Rough figures, taken from calculations and perturbed at random

diamond cubic Si in Fd-3m, As on Si's site next to interstitial Cl / approximate HSE06 / binding energy (positive if they attract) (Fermi level at the conduction band's bottom) 1.26 eV
zinc-blende ZnTe, Cl_Te substitutional defect and the N_Te substitutional defect side by side / approximate HSE06 (remark: the host may rearrange around Cl_Te–N_Te(-2)) / thermodynamic charge transition level (0/-2) from the valence band 1.63 eV
bulk 2H-WSe2, nearest-neighbour pair of a vacant Se site and a single Se vacancy / approximate HSE06 / binding energy (Fermi level at the conduction band's bottom) 0.12 eV
diamond, nearest-neighbour pair of S substituting for C and one Sn atom in place of a host C atom / approximate HSE06 (remark: S_C–Sn_C(0) has rearranged away from the named sites; the host may rearrange around S_C–Sn_C(0); S_C–Sn_C(0) may not be converged) / binding energy of the pair in charge state 0 0.31 eV
anatase TiO2 in I41/amd, Mg on Ti's site next to interstitial H / approximate HSE06 (remark: the host may rearrange around Mg_Ti–H_i(+1)) / defect-pair binding energy for Mg_Ti(0) + H_i(+1) → Mg_Ti–H_i(+1) 0.46 eV
Ga2O3, He_int, q = 0, β-phase / approximate r2SCAN / long-range migration barrier (along [0 1 0]) 0.24 eV
Ge, interstitial Ru atom, q = 0, diamond-cubic, unpaired electrons: 2 / approximate HSE06 / migration barrier (in all three dimensions) 0.9 eV
HfO2 in Pca21, Al substituting for Hf adjacent to La at a site normally held by Hf / approximate HSE06 (remark: the host may rearrange around Al_Hf–La_Hf(0)) / fixed-charge binding energy for Al_Hf(0) + La_Hf(0) → Al_Hf–La_Hf(0) 1.62 eV
α-quartz SiO2, one Na atom in an interstitial position immediately neighbouring C on the Si sublattice / approximate HSE06 (remark: C_Si–Na_i can rearrange into a lower defect) / fixed-charge binding energy for C_Si(0) + Na_i(0) → C_Si–Na_i(0) 1.71 eV
HfZrO4 in Pc, Al on Hf's site next to W on Hf's site, an ordered alloy / approximate HSE06 / ε(+2/+1) above the valence band maximum 0.72 eV
cubic BAs in F-43m, As monovacancy directly beside the B vacancy / approximate HSE06 (remark: v_As–v_B can rearrange into a lower defect; v_As(0) can rearrange into a lower defect) / binding energy in the neutral charge state 2.86 eV
monoclinic ZrO2, La_Zr-Sc_Zr pair / approximate HSE06 (remark: the host may rearrange around La_Zr–Sc_Zr(0)) / binding energy for La_Zr(0) + Sc_Zr(0) → La_Zr–Sc_Zr(0) 1.87 eV